Estimated by a model fitted to DFT

Calculations on In_i diffusion in 4H-SiC (+3 charge state) with ML-predicted DFT-HSE06 yield a migration barrier of 2.39 eV.